Surrogate-model predictions

{"compound": "CaBr2(110) with a RhF3(0001) overlayer", "method": "estimated r2SCAN+rVV10", "work of interfacial separation [J/m²]": 1.79}
{"compound": "Ti3SiC2(0001) with a PtIn2(111) overlayer", "method": "estimated r2SCAN+rVV10", "work of interfacial separation [J/m²]": 2.99}